# Values estimated by a neural network for possibly hypothetical materials

compound	space group	theory	transverse sound speed [km/s]
Cu2V5	C2/m	ML-DFT-r2SCAN	2.9